Surrogate-model predictions

Compound	Method	Remark	Work of separation (WoS) [J/m²]
tetragonal zirconium dihydride (112)/fluorite calcium fluoride (111) interface	estimated r2SCAN+rVV10	this method failed a lab check: work of separation	1.15
rock-salt indium monotelluride (110)/fluorite-type PtIn2(110) interface	estimated r2SCAN+rVV10	-	1.4
trigonal gallium arsenate (0001)/hexagonal tungsten diselenide (0001) interface	estimated r2SCAN+rVV10	-	0.38
tetragonal Ba2Nb5O9(001)/cubic yttrium hexaboride (111) interface	estimated r2SCAN+rVV10	-	1.01